Machine-learning estimates, not calculations

orthorhombic Ag2SO4(111) with an orthorhombic Zr3AlN(001) overlayer by estimated r²SCAN+rVV10 (remark: this method failed a lab check: work of separation) → interfacial work of separation 2.39 J/m^2
hexagonal Pt2Si3(0001) with a L12 CuAu3(110) overlayer by estimated r²SCAN+rVV10 → interfacial work of separation 2.48 J/m^2
Pm-3m SrHg(110) on P63/mmc Be(10-11) by estimated r²SCAN+rVV10 → interfacial work of separation 1.81 J/m^2
grossite CaAl4O7(100) with a fcc Pb(111) overlayer by estimated r²SCAN+rVV10 (remark: this method failed a lab check: work of separation) → interfacial work of separation 0.44 J/m^2
fcc Pt(110) with an α-Pt2Si(112) overlayer by estimated r²SCAN+rVV10 → interfacial work of separation 4.25 J/m^2
zinc-blende BeTe(110) with a trigonal Co2AlSi2(01-11) overlayer by estimated r²SCAN+rVV10 (remark: this method failed a lab check: work of separation) → interfacial work of separation 0.91 J/m^2
monoclinic As2Se3(010) with a cubic PbS(110) overlayer by estimated r²SCAN+rVV10 → interfacial work of separation 0.4 J/m^2
cubic Xe(100) with a body-centered tetragonal In(001) overlayer by estimated r²SCAN+rVV10 (remark: this method failed a lab check: work of separation) → interfacial work of separation 0.16 J/m^2